Surrogate-model predictions for possibly hypothetical materials (not first-principles results).

ML-r2SCAN run on Ga1 Ge1 Y1 Zn2 (Imm2, #44) finished: elastic constant (C33) = 142 GPa
ML-r2SCAN+U run on Ge2 Mo1 O6 (C2/c, #15) finished: elastic constant (C33) = 161 GPa
ML-r2SCAN+rVV10 run on S2 Tl1 Y1 (R-3m, #166) finished: elastic constant (C33) = 89 GPa
ML-r2SCAN+rVV10 run on Mg3Pt5 (Cmmm) finished: elastic constant (C33) = 229 GPa
ML-r2SCAN run on Fe3 La4 Pd1 Si4 (P-4m2, #115) finished: elastic constant (C33) = 61 GPa
ML-r2SCAN run on O1 P3 Sc2 Y6 (C2/m, #12) finished: elastic constant (C33) = 134 GPa
ML-r2SCAN run on Hf3Cu2Mo7Au4 (P4/nmm) finished: elastic constant (C33) = 293 GPa
ML-r2SCAN+rVV10 run on Fe3 Ni1 Pt5 Te15 (P312, #149) finished: elastic constant (C33) = 65 GPa
ML-r2SCAN run on Co4 Ni8 Pt1 (C2/m, #12) finished: elastic constant (C33) = 356 GPa
ML-r2SCAN run on Ag3 Au2 Ca4 (P-3m1, #164) finished: elastic constant (C33) = 67 GPa
ML-r2SCAN run on Ba1 Cr5 S8 (I-4, #82) finished: elastic constant (C33) = 112 GPa
ML-r2SCAN run on Cr1 Ni1 W2 (P4/mmm, #123) finished: elastic constant (C33) = 465 GPa